Values estimated by a neural network for real and hypothetical materials:

With ML-r2SCAN, we obtain for MgFeAlF6 (P312) a linear pressure coefficient of E_g of 4 meV/GPa.